These calculated values have been blurred a little, so none is exact

wurtzite AlN [P63mc], Hf substituting for Al with Ti substituting for Al as its nearest neighbour
functional: approximate HSE06
0/-1 ionization level above the VBM: 4.9 eV

HfZrO4 [Pc], Y_Hf substitutional defect directly beside the O vacancy, an ordered alloy
functional: approximate HSE06
binding energy (positive if they attract) (Y_Hf(-1) + v_O(+1) → Y_Hf–v_O(0)): -0.13 eV

monoclinic HfO2 [P21/c], In in place of one Hf atom paired with N replacing an O atom
functional: approximate HSE06
binding energy (positive if they attract) (In_Hf(-1) + N_O(+4) → In_Hf–N_O(+3)): 1.5 eV

β-Ga2O3, Zn-on-Ga substitution in the first coordination shell of substitutional N on the O site
functional: approximate HSE06
binding energy (attraction positive) for N_O(+2) + Zn_Ga(0) → N_O–Zn_Ga(+2): 2.04 eV